Estimates, from a fitted model

# ML-estimated fundamental gap [eV]; ML-estimated formation enthalpy [eV/at.]; ML-estimated temperature of fusion [K]
CdCl₂O₄F₈: 6.01 -1.11 300
Ta₁₀.₉₄Ir₀.₀₆Cu₅O₃₀: 2.59 -2.62 1900
CaSrPdO₃: 1.57 -2.39 1900
CaZrTe₁.₂₁S₁.₇₉ (space group No. 62): 1.22 -1.76 1600
ordered Cd₀.₄Hg₀.₄Zn₀.₂Te (space group No. 119): 0.73 -0.36 1100
Tl3Te3Sb (space group P213): 0.69 -0.24 630
YS3: 2.28 -1.63 1400
HfNa₃PSe₄S₂: 2.16 -1.11 1000